ML-HSE06 gives NaAcPH (P4/nmm) an estimated band gap of 1.37 eV.
ML-HSE06 predicts that Hg₃GeO₄ (P1) has an estimated band gap of 2.53 eV.